Estimates for ideal, clean interfaces

P63/mmc Co(0001) on P21/m PbTi3O7(001) / ML-r2SCAN+rVV10 (remark: this method failed a lab check: work of separation) / separation work 1.59 J m⁻²
α-Ti₃SiC₂(0001) on hexagonal YB₂(10-11) / ML-r2SCAN+rVV10 / separation work 3.16 J m⁻²
bcc K(110) on SiC(110) [F-43m] / ML-r2SCAN+rVV10 (remark: this method failed a lab check: work of separation) / separation work 1.05 J m⁻²
orthorhombic Pt₂Ge₃(100) on orthorhombic Na₂PtO₂(011) / ML-r2SCAN+rVV10 (remark: this method failed a lab check: work of separation) / separation work 0.88 J m⁻²
tetragonal Ag₂BaGeS₄(100) on monoclinic GeS₂(001) / ML-r2SCAN+rVV10 / separation work 0.24 J m⁻²
Fm-3m Rb2O(100) on F-43m Li2AgSb(110) / ML-r2SCAN+rVV10 / separation work 0.31 J m⁻²
Ga(010) on TaC(110) (rock salt structure) / ML-r2SCAN+rVV10 (remark: this method has passed no lab check, and failed one on pairs that react) / ideal work of separation (W_sep) 3.02 J m⁻²
P63/mmc Zr(0001) on C2/m Nb6C5(021) / ML-r2SCAN+rVV10 / separation work 4.66 J m⁻²